Estimated by a model fitted to DFT

Compound & Space group & Case & Functional & Remark & Result \\
\hline
monoclinic ZrO$_2$ & - & complex formed by substitutional scandium on the zirconium site and substitutional manganese on the zirconium site & ML-predicted HSE06 hybrid DFT & shallow levels aren't counted & transition level above valence band (-2/-3) 3.1 eV \\
GaSb & F-43m & Nb migration by the vacancy mechanism, zinc-blende, on Ga's site, paired with a vacancy of Ga, charge +1 & ML-estimated r2SCAN meta-GGA & - & migration barrier 1.72 eV \\
tungstenite (WS$_2$) & P6$_3$/mmc, No. 194 & complex formed by the copper interstitial and a sulfur vacancy & ML-predicted HSE06 hybrid DFT & - & binding energy (positive if they attract) (v_S(-1) + Cu_i(0) → v_S–Cu_i(-1)) 1.75 eV \\
GeO2 & P42/mnm & Cr migration by the interstitial mechanism, rutile, charge +4 & surrogate r2SCAN meta-GGA & - & migration barrier 1.48 eV \\
4H-SiC & - & manganese hopping between interstitial positions, 1+ charge state & ML-r2SCAN meta-GGA & - & migration barrier 2.86 eV \\
cuprite Cu$_2$O & - & complex formed by substitutional yttrium on the copper site and substitutional nitrogen on the oxygen site & ML-predicted HSE06 hybrid DFT & - & binding energy (positive if they attract) (N_O(-1) + Y_Cu(+2) → N_O–Y_Cu(+1)) 1.47 eV \\
sapphire (Al$_2$O$_3$) & - & complex formed by the nitrogen interstitial and substitutional lithium on the aluminum site & surrogate HSE06 hybrid DFT & - & binding energy (positive if they attract) (Li_Al(-2) + N_i(+1) → Li_Al–N_i(-1)) 1.73 eV \\
cubic C & Fd$\bar{3}$m, No. 227 & complex formed by the manganese interstitial and a substitutional phosphorus atom & ML-predicted HSE06 hybrid DFT & shallow levels aren't counted & transition level above valence band (0/-1) 5.23 eV \\
α-quartz SiO2 & P3221 & Na on Si's site next to interstitial H & ML-predicted HSE06 hybrid DFT & shallow levels aren't counted & transition level above valence band (0/-1) 2.4 eV \\
rutile TiO$_2$ & - & complex formed by substitutional tin on the titanium site and substitutional gallium on the titanium site & ML-HSE06 hybrid DFT & - & binding energy (positive if they attract) (Fermi level at mid-gap) -0.05 eV \\
zinc-blende GaP & - & complex formed by substitutional tin on the gallium site and substitutional selenium on the phosphorus site & estimated HSE06 hybrid DFT & - & binding energy (positive if they attract) (Se_P(+1) + Sn_Ga(+1) → Se_P–Sn_Ga(+2)) -0.57 eV \\
polar orthorhombic HfO$_2$ & - & cobalt hopping between interstitial positions, 2+ charge state & surrogate r2SCAN meta-GGA & - & migration barrier 2.63 eV \\
cubic InP & F$\bar{4}$3m, No. 216 & complex formed by substitutional selenium on the phosphorus site and substitutional fluorine on the phosphorus site & surrogate HSE06 hybrid DFT & - & binding energy (positive if they attract) (F_P(0) + Se_P(+1) → F_P–Se_P(+1)) 0.48 eV \\
zinc-blende ZnTe & - & chromium hopping between interstitial positions, neutral charge state & ML-estimated r2SCAN meta-GGA & - & migration barrier 0.52 eV \\
hexagonal GaN & - & complex formed by substitutional tin on the gallium site and substitutional rhenium on the gallium site & ML-predicted HSE06 hybrid DFT & - & binding energy (positive if they attract) (Re_Ga(+3) + Sn_Ga(+1) → Re_Ga–Sn_Ga(+4)) -1.46 eV \\
2H-MoS$_2$ & - & complex formed by substitutional carbon on the molybdenum site and substitutional aluminum on the molybdenum site & estimated HSE06 hybrid DFT & shallow levels aren't counted & transition level above valence band (-1/-2) 0.55 eV \\
β-Ga$_2$O$_3$ & C2/m, No. 12 & complex formed by the vanadium interstitial and substitutional phosphorus on the gallium site & ML-predicted HSE06 hybrid DFT & shallow levels aren't counted & transition level above valence band (+5/+4) 1.52 eV \\
diamond cubic Si & Fd-3m & interstitial C next to interstitial vanadium (V, which isn't a vacancy) & ML-predicted HSE06 hybrid DFT & shallow levels aren't counted & transition level above valence band (+1/0) 0.77 eV \\
wurtzite AlN & P6$_3$mc, No. 186 & complex formed by a native nitrogen interstitial and substitutional manganese on the aluminum site & surrogate HSE06 hybrid DFT & - & binding energy (positive if they attract) (Mn_Al(0) + N_i(+1) → Mn_Al–N_i(+1)) 1.1 eV \\
h-BN & P63/mmc & Hf on B's site next to Mn on B's site & estimated HSE06 hybrid DFT & - & binding energy (positive if they attract) (Hf_B(+1) + Mn_B(0) → Hf_B–Mn_B(+1)) 0.81 eV \\
ordered zinc-blende In$_{0.5}$Ga$_{0.5}$As & - & molybdenum hopping between interstitial positions, 1+ charge state & surrogate r2SCAN meta-GGA & - & migration barrier 0.66 eV \\
CaF2 & Fm-3m & C on F's site next to Se on F's site & surrogate HSE06 hybrid DFT & shallow levels aren't counted & transition level above valence band (-2/-3) 7.75 eV \\
tetragonal rutile SnO$_2$ & - & complex formed by the potassium interstitial and substitutional silicon on the tin site & ML-estimated HSE06 hybrid DFT & - & binding energy (positive if they attract) (Si_Sn(+1) + K_i(+1) → Si_Sn–K_i(+2)) 0.13 eV \\
cubic Y$_2$O$_3$ & - & complex formed by the hydrogen interstitial and substitutional carbon on the yttrium site & ML-estimated HSE06 hybrid DFT & - & binding energy (positive if they attract) (C_Y(+1) + H_i(+1) → C_Y–H_i(+2)) 1.04 eV \\
monoclinic ordered Hf$_{0.5}$Zr$_{0.5}$O$_2$ & Pc, No. 7 & hafnium divacancy, an ordered alloy & estimated HSE06 hybrid DFT & - & binding energy (positive if they attract) (between neutral defects) 1.47 eV \\
orthorhombic YF$_3$ & - & gold hopping between interstitial positions, 3+ charge state & ML-predicted HSE06 hybrid DFT & - & migration barrier 2.13 eV \\
zinc-blende GaAs & F-43m & P on Ga's site next to interstitial Fe & ML-predicted HSE06 hybrid DFT & shallow levels aren't counted & transition level above valence band (+3/+2) 0.03 eV \\
zinc-blende Si$_{0.5}$Ge$_{0.5}$ & - & complex formed by substitutional palladium on the silicon site and substitutional boron on the germanium site, an ordered alloy & ML-estimated HSE06 hybrid DFT & - & binding energy (positive if they attract) (B_Ge(-1) + Pd_Si(+1) → B_Ge–Pd_Si(0)) 0.39 eV \\
ceria (CeO$_2$) & Fm$\bar{3}$m, No. 225 & complex formed by the lithium interstitial and substitutional selenium on the oxygen site & surrogate HSE06 hybrid DFT & shallow levels aren't counted & transition level below conduction band (+7/+5) 2.89 eV \\
bixbyite In$_2$O$_3$ & - & tungsten hopping between interstitial positions, 2+ charge state & ML-r2SCAN meta-GGA & - & migration barrier 1.85 eV \\
zinc-blende ZnS & F-43m & Si on S's site next to interstitial H & ML-estimated HSE06 hybrid DFT & shallow levels aren't counted & transition level below conduction band (+1/0) 2.47 eV \\
β-Si$_3$N$_4$ & - & complex formed by a nitrogen vacancy and substitutional yttrium on the silicon site & ML-HSE06 hybrid DFT & - & binding energy (positive if they attract) (Y_Si(-1) + v_N(+1) → Y_Si–v_N(0)) 2.72 eV \\